Si0.0625Ge0.9375/Ge on GaAs(110) | ML-HSE06+SOC (remark: this method failed a lab check) | hole barrier from the first layer into the second: -0.05 eV
junction between Zn$_{0.8125}$Mg$_{0.1875}$Se and Si$_{0.15625}$Ge$_{0.84375}$ on Ge(110) | ML-HSE06+SOC (remark: this method failed a lab check) | hole barrier from the first layer into the second: -1.63 eV